Surrogate-model predictions

[estimated HSE06] β-Si3N4, substitutional carbon on the nitrogen sublattice next to a Mn_i interstitial (remark: shallow levels aren't counted): 0/-1 level, VBM-referenced = 4.26 eV
[estimated HSE06] hexagonal La2O3 (space group P-3m1), nearest-neighbor pair of Re substituting for La and Na replacing a La atom: pair binding energy (Na_La(-2) + Re_La(+3) → Na_La–Re_La(+1)) = 1.03 eV
[ML-predicted HSE06] monoclinic ZrO2, Se on the O site paired with Ti at a Zr site (remark: shallow levels aren't counted): charge transition level (0/-1) below the conduction band minimum = 1.43 eV
[ML-estimated HSE06] InGaZnO4 (space group P2/m), Be atom occupying a Ga site paired with a Co_i interstitial, an ordered alloy: binding energy (positive if they attract) (Be_Ga(-1) + Co_i(+1) → Be_Ga–Co_i(0)) = 0.87 eV
[ML-predicted HSE06] zinc-blende GaAs, substitutional Cl on the As sublattice diffusing with a As vacancy, q = +3: migration energy = 2.38 eV
[ML-HSE06] α-Al2O3, P on O's site next to a vacancy of O: fixed-charge binding energy for P_O(-1) + v_O(0) → P_O–v_O(-1) = 0.65 eV
[estimated r2SCAN] Ga2O3 (space group C2/m), migration of interstitial germanium, β-phase, charge 0: long-range migration barrier = 0.41 eV
[estimated HSE06] zinc-blende ZnS, complex of Hf substituting for Zn and Si substituting for Zn: defect-pair binding energy for Hf_Zn(+1) + Si_Zn(0) → Hf_Zn–Si_Zn(+1) = 0.55 eV
[estimated HSE06] alpha-quartz GeO2, N substituting for O next to a Li_i interstitial: binding energy (positive if they attract) (N_O(0) + Li_i(+1) → N_O–Li_i(+1)) = 0.1 eV
[ML-HSE06] sinoite (Si2N2O), Ta atom occupying a Si site next to substitutional Te on the N sublattice: energy gain upon Ta_Si(-1) + Te_N(-1) → Ta_Si–Te_N(-2) = 1.11 eV
[ML-predicted r2SCAN] LaAlO3, +3 state of the interstitial Au atom, rhombohedral: migration energy = 2.16 eV
[surrogate HSE06] bulk 2H-WS2, Cd on the W site next to a Fe interstitial: binding energy (positive if they attract) (Cd_W(-3) + Fe_i(+1) → Cd_W–Fe_i(-2)) = 1.87 eV
[estimated HSE06] α-quartz SiO2, Cd on Si's site next to Sn on Si's site (remark: shallow levels aren't counted): transition level above valence band (0/-1) = 2.03 eV
[surrogate HSE06] cubic Y2O3 (space group Ia-3), Si_Y substitution paired with tantalum at an yttrium site: binding energy (positive if they attract) (Si_Y(-1) + Ta_Y(0) → Si_Y–Ta_Y(-1)) = 0.92 eV
[ML-predicted HSE06] silicon, C substituting for Si immediately neighbouring a single Ag atom replacing Si: binding energy of the pair in charge state 0 = 0.77 eV
[ML-predicted HSE06] rutile SnO2 (space group P42/mnm), Ga_Sn-Mg_Sn complex: binding energy in the neutral charge state = 1.05 eV
[surrogate r2SCAN] SiC, W_Si + V_Si complex, q = -1, 4H: rate-limiting migration barrier = 3.93 eV
[surrogate HSE06] o-HfO2 (space group Pca21), single B atom replacing Hf as a nearest neighbour of a single Si atom replacing Hf (remark: shallow levels aren't counted): energy of the +1/0 transition above the valence band top = 1.04 eV
[surrogate HSE06] HfZrO4 (space group Pc), Li_Hf-S_O complex, an ordered alloy: binding energy of the pair in charge state +3 = 5.03 eV
[surrogate HSE06] bixbyite In2O3 (space group Ia-3), V_In vacancy beside S substituting for O (remark: shallow levels aren't counted): +5/+3 charge-state transition energy above the VBM = 1.4 eV
[ML-predicted HSE06] wurtzite GaN, Al_Ga-Si_N complex: complex binding energy with E_F at the conduction band's bottom = -0.22 eV
[ML-predicted HSE06] AlAs (space group F-43m), migration of interstitial molybdenum, zinc-blende, charge +2: activation energy for migration = 1.52 eV
[ML-HSE06] 2H-WSe2 (space group P63/mmc), La on W's site next to a vacancy of W: binding energy (attraction positive) for La_W(-1) + v_W(-2) → La_W–v_W(-3) = 1.08 eV
[ML-estimated HSE06] ZnO (space group P63mc), diffusing Ti interstitials [+2], wurtzite: energy barrier for diffusion (excluding formation) = 1.18 eV
[estimated HSE06] diamond (C), nearest-neighbour configuration of a single Mg atom replacing C and the Te_C substitutional defect: neutral complex dissociation energy = 6.77 eV
[ML-HSE06] In0.5Ga0.5As, with In and Ga in alternate (001) planes (the real alloy is mostly random), Cu at an interstitial site as a nearest neighbour of a vacancy left by a missing As atom: complex binding energy with E_F at the valence band's top = 0.29 eV
[surrogate r2SCAN] GaP, Li(Ga) diffusing via V(Ga) in the -5 charge state, zinc-blende: activation energy for migration = 1.78 eV
[ML-predicted HSE06] diamond-cubic Ge (space group Fd-3m), W substituting for Ge and N on the Ge sublattice side by side: fixed-charge binding energy for N_Ge(-1) + W_Ge(+1) → N_Ge–W_Ge(0) = 1.66 eV
[ML-estimated HSE06] c-BN, Be_B-Zr_B pair: binding energy, neutral complex from neutral partners = 5.57 eV
[ML-HSE06] rutile (TiO2), Al-on-Ti substitution and Cr at an interstitial site on neighbouring sites: binding energy of the pair in charge state +1 = 0.39 eV
[surrogate HSE06] zinc-blende SiGe (space group F-43m), single B atom replacing Si and the P_Ge substitutional defect on neighbouring sites, an ordered alloy: binding energy for B_Si(-1) + P_Ge(+1) → B_Si–P_Ge(0) = 0.3 eV
[ML-estimated HSE06] MoS2 (space group P63/mmc), interstitial Sb diffusion, bulk 2H, charge +1: migration energy = 0.88 eV